Surrogate-model predictions

surrogate r2SCAN+rVV10 run on film of hexagonal MgTe(10-10) on tetragonal SrWO₄(112) finished: work per unit area to separate the interface into two free surfaces = 0.8 J/m2
surrogate r2SCAN+rVV10 run on P63mc InN(11-20) on Pm-3m BaZrO3(100) finished: work per unit area to separate the interface into two free surfaces = 2.2 J/m2